Machine-learning estimates, not calculations

compound, space group, system, method, result
HfO2, Pca21, Lu_Hf-W_Hf pair, ML-estimated HSE06, E_B (neutral) 3.15 eV
4H-SiC, P63mc, As replacing a Si atom paired with a Na_Si substitution, ML-predicted HSE06, binding energy for As_Si(+1) + Na_Si(-3) → As_Si–Na_Si(-2) 1.24 eV